Surrogate-model predictions

We ran ML-estimated r2SCAN+rVV10 on a film of NbSi₂ (0001) (P6₂22) on YPd₃ (110) (Pm3̄m) and found that its ideal work of separation (W_sep) is 3.77 J/m². We ran ML-estimated r2SCAN+rVV10 on a film of Ir (110) (Fm3̄m) on Ag₃Sn (001) (Pmmn) and found that its ideal work of separation (W_sep) is 3.36 J/m². When Re (0001) deposited on PbO (001) is calculated with ML-estimated r2SCAN+rVV10 (remark: this method failed a lab check: a work of adhesion's change between two substrates), the separation work is 0.86 J/m². When a film of Ru (101̄1) (P6₃/mmc) on W₂C (010) (Pbcn) is calculated with ML-estimated r2SCAN+rVV10, the ideal work of separation (W_sep) is 5.52 J/m². We ran ML-estimated r2SCAN+rVV10 on P21/c NdS2(100) on Fm-3m AgBr(110) and found that its ideal work of separation (W_sep) is 0.84 J/m². When a film of YPd₃ (111) (Pm3̄m) on Ca₂SnO₄ (010) (Pbam) is calculated with ML-estimated r2SCAN+rVV10 (remark: this method failed a lab check: work of separation), the ideal work of separation (W_sep) is 2.12 J/m². We ran ML-estimated r2SCAN+rVV10 on a film of Nb₃Si₂ (110) (P4/mbm) on Y₂GeO₅ (201̄) (C2/c) (remark: this method failed a lab check: work of separation) and found that its ideal work of separation (W_sep) is 2.3 J/m². We ran ML-estimated r2SCAN+rVV10 on a film of Sb₂S₃ (101) (Pnma) on BaTe₃ (001) (P4̄2₁m) and found that its ideal work of separation (W_sep) is 0.39 J/m². When a film of CoSi₂ (110) (Fm3̄m) on HfS₃ (001) (P2₁/m) is calculated with ML-estimated r2SCAN+rVV10 (remark: this method failed a lab check: work of separation), the ideal work of separation (W_sep) is 1.25 J/m². We ran ML-estimated r2SCAN+rVV10 on a film of V₃Si (110) (Pm3̄n) on ScSi (010) (Cmcm) and found that its ideal work of separation (W_sep) is 3.28 J/m². We ran ML-estimated r2SCAN+rVV10 on a film of ZnAl₂O₄ (110) (Fd3̄m) on CaZrO₃ (100) (Pnma) and found that its ideal work of separation (W_sep) is 2.99 J/m². When a film of Ho (101̄0) (P6₃/mmc) on HfRu (100) (Pm3̄m) is calculated with ML-estimated r2SCAN+rVV10, the ideal work of separation (W_sep) is 4.25 J/m². When a film of LaSb (100) (Fm3̄m) on HfZrO₄ (001) (P1̄) [baddeleyite (001)] is calculated with ML-estimated r2SCAN+rVV10 (remark: this method failed a lab check: work of separation), the ideal work of separation (W_sep) is 0.94 J/m². When I41/amd Sn(110) on P21/m HfTe3(001) is calculated with ML-estimated r2SCAN+rVV10, the ideal work of separation (W_sep) is 0.56 J/m². When a film of LaMg (100) (Pm3̄m) on IrGe (001) (Pnma) is calculated with ML-estimated r2SCAN+rVV10, the ideal work of separation (W_sep) is 3.14 J/m². When P4/mbm YB4(100) on P63/mmc Nb2GaC(0001) is calculated with ML-estimated r2SCAN+rVV10, the ideal work of separation (W_sep) is 3.21 J/m². When a film of Zr (0001) (P6₃/mmc) on Co₂MnSi (110) (Fm3̄m) is calculated with ML-estimated r2SCAN+rVV10, the ideal work of separation (W_sep) is 4.25 J/m². When a film of Nb₂GaC (101̄0) (P6₃/mmc) on NiSi (001) (Pnma) is calculated with ML-estimated r2SCAN+rVV10, the ideal work of separation (W_sep) is 2.48 J/m². When a film of BaPd (010) (Cmcm) on V₃B₄ (112) (Immm) is calculated with ML-estimated r2SCAN+rVV10, the ideal work of separation (W_sep) is 1.6 J/m². We ran ML-estimated r2SCAN+rVV10 on Zr (0001) deposited on YTaO₄ (1̄11) (remark: this method failed a lab check: a work of adhesion's change between two substrates) and found that its separation work is 2 J/m². When Sc (0001) deposited on SnO (001) is calculated with ML-estimated r2SCAN+rVV10 (remark: this method failed a lab check: a work of adhesion's change between two substrates), the separation work is 1.25 J/m². When Fm-3m Co2MnGa(110) on P63/mmc InGaO3(0001) is calculated with ML-estimated r2SCAN+rVV10 (remark: this method failed a lab check: work of separation), the ideal work of separation (W_sep) is 1.86 J/m². We ran ML-estimated r2SCAN+rVV10 on a film of AgCl (100) (Fm3̄m) on CdSe (100) (F4̄3m) and found that its ideal work of separation (W_sep) is 0.58 J/m². When Fm-3m CeO2(110) on R-3m NaTmS2(10-14) is calculated with ML-estimated r2SCAN+rVV10, the ideal work of separation (W_sep) is 1.26 J/m².